glassy antimony-tellurium-sulfur (6 at.% Sb, 43 at.% Te and 51 at.% S) | ML-r2SCAN with HSE06's shift (remark: a learned potential made the glass; this method failed a lab check) | estimated Tauc optical gap 0.75 eV
amorphous Mg23As27Te50 | ML-r2SCAN with HSE06's shift (remark: a learned potential made the glass; this method failed a lab check) | estimated Tauc optical gap 1.20 eV
glassy indium-tellurium-sulfur (33 at.% In, 28 at.% Te and 39 at.% S) | ML-r2SCAN with HSE06's shift (remark: a learned potential made the glass; this method failed a lab check) | estimated Tauc optical gap 1.03 eV
glassy silver-aluminum-tellurium (18 at.% Ag, 7 at.% Al and 75 at.% Te) | ML-r2SCAN with HSE06's shift (remark: a learned potential made the glass; this method failed a lab check) | estimated Tauc optical gap 0.40 eV
amorphous Y42Bi32Ti26 oxide | ML-r2SCAN with HSE06's shift (remark: a learned potential made the glass; this method failed a lab check) | estimated Tauc optical gap 3.74 eV
amorphous Hf67Zr21Al12 oxide | ML-r2SCAN with HSE06's shift (remark: a learned potential made the glass; this method failed a lab check) | estimated Tauc optical gap 5.36 eV
glassy Si26Mg11.7O59.1N3.1 | ML-r2SCAN with HSE06's shift (remark: a learned potential made the glass; this method failed a lab check) | estimated Tauc optical gap 6.08 eV
amorphous Ge59Nb35S6 | ML-r2SCAN with HSE06's shift (remark: a learned potential made the glass; this method failed a lab check) | estimated Tauc optical gap 1.99 eV